Surrogate-model predictions for possibly hypothetical materials (not simulated directly):

We ran ML-r2SCAN on TaAl$_{5}$Co$_{4}$B$_{2}$Ir$_{2}$ (space group I4/mmm, no. 139) and found that its 66 component of the elastic stiffness tensor in Voigt notation is 125.2 GPa.
When C4H4FN2NaO3 (space group C2/c) is calculated with ML-r²SCAN+rVV10 shifted to the HSE06 gap, the direct absorption onset at α = 10 μm⁻¹ is 5.44 eV.